Estimates for ideal, clean interfaces

1. Ti5Si3(10-10) (P6_3/mcm)/In(101) (I4/mmm) interface: ML-estimated r²SCAN+rVV10 work of separation 2.69 J/m²